Estimated by a model fitted to DFT

{"formula": "P6222 NbSi2(10-10) on Cmcm DyCl3(010)", "xc": "ML-estimated r²SCAN+rVV10", "remark": "this method failed a lab check: work of separation", "work of separation [J/m2]": 0.8}